Rough figures, taken from calculations and perturbed at random.

Approximate PBE0 predicts the transition level above valence band (0/-1) for a Be-for-Al substitution complexed with a Zr-for-Al substitution in 2H-aluminum nitride to be about 5.18 eV.
Approximate HSE06 hybrid DFT binding energy (positive if they attract) (Fermi level at mid-gap) for substitutional Au complexed with an interstitial Cr atom in diamond cubic silicon: 1.25 eV.
The binding energy (positive if they attract) (In_Si(-1) + Sn_Si(0) → In_Si–Sn_Si(-1)) obtained with approximate r2SCAN meta-GGA for substitutional In complexed with substitutional Sn in c-silicon is about 0.16 eV.
The approximate r2SCAN meta-GGA data give the migration barrier (in all three dimensions) for Ag migration by the vacancy mechanism in Au (Fm-3m, fcc, on Au's site, paired with a vacancy of Au) as about 0.55 eV.
When a S-for-C substitution complexed with a Ti-for-Si substitution in 4H-silicon carbide is treated with approximate HSE06 hybrid DFT, the transition level above valence band (+2/+1) is about 1.68 eV.
We report the approximate r2SCAN+rVV10 with HSE06 band edges hole barrier from the lower sheet into the upper for monolayer HfNI stacked on monolayer WTeS (remark: this method failed a lab check: barrier for holes) as -0.9 eV.
Next is P on the In site complexed with a vacancy on the In sublattice in cubic indium(III) phosphide (F-43m) (remark: P_In–v_In can rearrange into a lower defect; v_In can rearrange into a lower defect), where approximate HSE06 hybrid DFT puts the binding energy (positive if they attract) (Fermi level at the conduction band's bottom) at 1.3 eV.
